At the ML-r2SCAN meta-GGA level, Ge5SnY8 (No. 47) shows a shear modulus of 45.3 GPa.